Surrogate-model predictions

With ML-estimated HSE06, we obtain for Ta on Si's site next to vanadium (V, which isn't a vacancy) on Si's site in 4H-SiC (P63mc) a binding energy (positive if bound) for (Ta_Si-vanadium_Si)′ formed from Ta_Si^{×} + vanadium_Si′ of 0.57 eV.
Calculations on a N–Cl defect pair (N_i–Cl_i) in C-type scandium oxide with ML-predicted HSE06 yield a binding energy (positive if bound) for (Cl_i-N_i)′′′′ formed from Cl_i′ + N_i′′′ of 0.01 eV.
With surrogate HSE06, we obtain for a Fe–In defect pair (Fe_i–In_Hf) in ferroelectric orthorhombic hafnium oxide a binding energy (positive if bound) for (In_Hf-Fe_i)^{•••} formed from In_Hf′ + Fe_i^{••••} of 1.14 eV.
Calculations on a K–B defect pair (K_i–B_Zr) in ordered Hf0.5Zr0.5O2 (Pc) (modeled as an ordered alloy) with ML-HSE06 yield a binding energy (positive if bound) for Fermi level in the middle of the gap of 1.24 eV.
With surrogate HSE06, we obtain for P on Si's site next to interstitial Fe in α-quartz SiO2 (P3221) (remark: shallow levels aren't counted) a transition level ε(0/+1) measured from the VBM of 5.47 eV.
With surrogate r2SCAN, we obtain for In migration by the interstitial mechanism in Si (Fd-3m) (diamond-cubic, charge 0) a migration barrier of 1.2 eV.
With estimated HSE06, we obtain for a Si–Be defect pair (Si_In–Be_In) in bixbyite indium oxide a binding energy (positive if bound) for (Be_In-Si_In)^{×} formed from Be_In′ + Si_In^{•} of 0.64 eV.
Calculations on Sb migration by the interstitial mechanism in BAs (F-43m) (zinc-blende, charge +1) with ML-predicted HSE06 yield a migration barrier of 1.78 eV.